Neither calculated nor measured, every value below is a machine-learned model's estimate of what the named method would find. Some random noise has been added.

With exchange and correlation described by ML-predicted r2SCAN, the interface segregation energy (lowest-energy interface site minus semiconductor bulk site) for the amorphous Zr0.9Al0.1O1.95/Si(001) heterointerface hosting the Al_i defect (remark: an idealized interface; a learned potential made the glass) is -1.61 eV.
The minimum segregation energy (interface minus semiconductor interior, at the most favourable site) obtained with ML-predicted r2SCAN for interstitial Ag at the Al/SiGe(110) interface (remark: an idealized interface) is -1.32 eV.
According to ML-predicted r2SCAN, the interfacial segregation energy for ZrIr3 on Si(111) with Be substituting for Si at the interface (remark: an idealized interface) equals -1.6 eV.
Note that the ML-predicted r2SCAN segregation energy (dopant energy at the best interface site minus that inside the semiconductor) for substitutional S on the Si site at an interface site in the YIn3 (relaxed from COD 1539399)/Si(001) stack (remark: an idealized interface) is about -2.96 eV.
Q: What is the ML-predicted r2SCAN segregation energy (dopant energy at the best interface site minus that inside the semiconductor) for an interface between V3Ge and Ge(110) containing one Pd atom in an interstitial position (remark: an idealized interface)? A: -2.1 eV.
The ML-predicted r2SCAN data give the segregation energy for a single H interstitial at the Si(001) face beneath a layer of ScNiGa2 (remark: an idealized interface) as -0.95 eV.
Estimated bulk-to-interface transfer energy (dopant energy at the best interface site minus that in the semiconductor) for interstitial vanadium at the boundary between Si(111) and a film of BeAu (remark: an idealized interface) (ML-predicted r2SCAN): -2.3 eV.
The bulk-to-interface transfer energy (dopant energy at the best interface site minus that in the semiconductor) for the Co interstitial sitting between the Zr5Ge3 (Mn5Si3 type) film and the Si(110) surface (remark: an idealized interface), according to ML-predicted r2SCAN, is -1.52 eV.
The ML-predicted r2SCAN result for the best-site segregation energy of the F interstitial at the interface between NbN and Si(001) (remark: an idealized interface) is about -1.0 eV.
For a single Zr interstitial at the Si(001) face beneath a layer of La3In (remark: an idealized interface), we find the ML-predicted r2SCAN segregation energy (dopant energy at the best interface site minus that inside the semiconductor) to be -2.3 eV.
Result for the Au_i defect at an interface site in the NiAs (NiAs type)/Ge(001) stack (remark: an idealized interface), ML-predicted r2SCAN level, minimum segregation energy (interface minus semiconductor interior, at the most favourable site): -1.95 eV.
Next is an extra Al atom between lattice sites at the NiGe/Si(111) interface (remark: an idealized interface), where ML-predicted r2SCAN puts the segregation energy per atom (most stable interface position minus a position inside the semiconductor) at -2.6 eV.
Density functional theory with ML-predicted r2SCAN puts the interface segregation energy for one Ru atom in an interstitial position at an interface site in the Ti2Ga3/Si(001) stack (remark: an idealized interface) at about -2.4 eV.
For the Cu_i defect placed at the amorphous TiO2-on-Si(001) interface (remark: an idealized interface; a learned potential made the glass), ML-predicted r2SCAN gives the interfacial dopant segregation energy as 0.21 eV.
If you need the solute segregation energy (energy with the dopant at its preferred interface site less that with it in the semiconductor) for S substituting for Ge at the Ge(001) face beneath a layer of Mo3Si (A15) (remark: an idealized interface), ML-predicted r2SCAN gives about -3.00 eV.
The ML-predicted r2SCAN data give the interfacial dopant segregation energy for a single Mn interstitial in the interfacial region of amorphous Si0.9Ge0.1O2/Si(001) (remark: an idealized interface; a learned potential made the glass) as -1.5 eV.
